Estimates from a network trained on simulations for possibly hypothetical materials (not calculations):

When a film of rhombohedral Bi4Se3(0001) on β-Ba2TiO4(010) is calculated with ML-r2SCAN+rVV10 (remark: this method failed a lab check), the work of separation (WoS) is 0.32 J m⁻².
We ran ML-r2SCAN+rVV10 on monoclinic Bi4IrO10Pb (Cm) and found that its estimated E_gap is 0.08 eV.
We ran ML-r2SCAN+rVV10 on ZnO–Ga2O3–In2O3–Al2O3 glass (56.1 mol% ZnO, 21.6 mol% Ga2O3, 19.4 mol% In2O3, 2.9 mol% Al2O3) (remark: a learned potential made the glass) and found that its E is 101 GPa.
When the interface of InGaP (In content 75%) with InAlP (In content 75%) grown on GaAs(110) is calculated with ML-HSE06 with spin–orbit coupling (remark: this method failed a lab check), the conduction band offset E_c(In0.75Al0.25P) − E_c(In0.75Ga0.25P) is 0.18 eV.